Estimated by a model fitted to DFT

| crystal | space group | system | functional | remark | result |
|---|---|---|---|---|---|
| beta-Ga2O3 | - | sodium substituting for gallium complexed with nitrogen substituting for oxygen (Na_{Ga}–N_{O}) | ML-estimated DFT-HSE06 | - | binding energy (positive if they attract) (N_O(-1) + Na_Ga(-2) → N_O–Na_Ga(-3)) -1.5 eV |
| InGaZnO4 | P2/m | N on O's site next to Te on O's site, an ordered alloy | surrogate DFT-HSE06 | shallow levels aren't counted | transition level above valence band (+2/+1) 1.23 eV |
| zinc-blende ZnSe | - | V_{Zn}-mediated Sr_{Zn} diffusion, 2- charge state | surrogate DFT-r2SCAN | - | migration barrier 1.85 eV |
| alpha-Al2O3 | R-3c, #167 | magnesium substituting for aluminum complexed with copper substituting for aluminum (Mg_{Al}–Cu_{Al}) | ML-estimated DFT-HSE06 | shallow levels aren't counted | transition level above valence band (+2/+1) 0.03 eV |
| diamond cubic Si | Fd-3m | Sn on Si's site next to interstitial Mn | ML-estimated DFT-HSE06 | - | binding energy (positive if they attract) (Fermi level at the conduction band's bottom) 0.1 eV |
| monoclinic HfO2 | - | V_{O}-mediated As_{O} diffusion, 1+ charge state | surrogate DFT-HSE06 | - | migration barrier 2.86 eV |
| α-quartz SiO2 | P3221 | interstitial Li next to interstitial Si | surrogate DFT-HSE06 | shallow levels aren't counted | transition level above valence band (+3/+1) 3.23 eV |
| 2H-WS2 | P63/mmc | As on S's site next to Re on W's site | ML-predicted DFT-HSE06 | - | binding energy (positive if they attract) (As_S(-1) + Re_W(+1) → As_S–Re_W(0)) 0.67 eV |
| wurtzite GaN | P63mc | interstitial Be next to interstitial Be | surrogate DFT-HSE06 | - | binding energy (positive if they attract) (Be_i(+2) + Be_i(+2) + 3 e⁻ → Be_i–Be_i(+1)) -0.05 eV |
| β-Si3N4 | - | oxygen interstitial complexed with niobium substituting for silicon (O_{i}–Nb_{Si}) | ML-predicted DFT-HSE06 | - | binding energy (positive if they attract) (Nb_Si(0) + O_i(-2) → Nb_Si–O_i(-2)) 1.08 eV |
| cubic ZnS | - | oxygen interstitial complexed with bromine substituting for sulfur (O_{i}–Br_{S}) | surrogate DFT-HSE06 | shallow levels aren't counted | transition level above valence band (+1/-1) 1.37 eV |
| monoclinic ZrO2 | P21/c | Ge on Zr's site next to Mo on Zr's site | surrogate DFT-HSE06 | shallow levels aren't counted | transition level above valence band (+1/0) 3.36 eV |
| cuprite Cu2O | - | interstitial tin (Sn_{i}) diffusion, 4+ charge state | ML-estimated DFT-r2SCAN | - | migration barrier 1.12 eV |
| h-BN | P63/mmc, #194 | indium substituting for boron complexed with aluminum substituting for boron (In_{B}–Al_{B}) | ML-DFT-HSE06 | shallow levels aren't counted | transition level above valence band (-1/-2) 4.91 eV |
| zinc-blende InP | - | interstitial chromium (Cr_{i}) diffusion, 2+ charge state | surrogate DFT-HSE06 | - | migration barrier 1.04 eV |
| 4H-SiC | - | carbon interstitial complexed with gold substituting for carbon (C_{i}–Au_{C}) | ML-predicted DFT-HSE06 | shallow levels aren't counted | transition level above valence band (+3/+2) 0.09 eV |